an ML model of a learned potential predicts that amorphous silicon magnesium oxide (Mg/(Si+Mg) = 0.24) has a specific mass of 2.33 g/cc.

ML-r²SCAN+rVV10 gives P-4m2 Ga2AsP(100) [zincblende (110)] on I23 Bi12GeO20(110) (remark: this method failed a lab check) a W_sep of 0.71 J m⁻².

ML-r2SCAN predicts that the OsTi/a-SiO₂ interface (remark: a learned potential made the glass) has a W_sep (unrelaxed) of 2.44 J m⁻².

ML-r²SCAN with HSE06 band edges gives the TaC–N-terminated diamond(100) interface (remark: this method failed a lab check) an n-type SBH of 3.22 eV.

ML-r²SCAN0 predicts that Al₂Zn₃In₂S₉ in P-1 (remark: without LO-TO splitting) has a highest-frequency Γ mode without LO–TO splitting of 495 cm^-1.

ML-r2SCAN predicts that CaCo₄Sn₄Ge₂ in I-42m has a predicted energy gap of 0.00 eV.

ML-r²SCAN+rVV10 gives Ga(010) on TiC(110) (rock salt type) (remark: this method failed a lab check) a W_sep of 3.23 J m⁻².

ML-HSE06 predicts that K₂Mg(SO₄)₂·2H₂O in P-1 has an ε∞ of 2.26.

ML-r²SCAN with HSE06 band edges predicts that Li vacancy in LiCuAlO3 in P21/c (remark: further charges may be stable) has a (−/0) thermodynamic transition level above the valence band edge of 0.89 eV.

ML-r²SCAN+rVV10 with HSE06 band edges predicts that a Dy₂O₃(110)/AgAlTe₂(110) stack (remark: 4f levels left out) has a ΔEv (Dy₂O₃ relative to AgAlTe₂) of -2.41 eV.

ML-r²SCAN+rVV10 predicts that the BiCoTeO₆(0001) surface in P312 has an ionisation energy of 5.02 eV.

ML-r2SCAN predicts that K3Mn3Co3Te4S2 in Cc has a formation energy from the elements of -0.74 eV/atom.